Estimated by a model fitted to DFT

## monoclinic HfO2, N interstitial adjacent to a N interstitial (N_i–N_i)
ML-HSE results
remark: shallow levels aren't counted
transition level ε(+2/0) measured down from the CBM: 3.34 eV

## diamond (C), single vacancy adjacent to a Mn interstitial (V_C–Mn_i)
ML-HSE results
Eb (> 0 is attractive) for EF at the CBM: 7.5 eV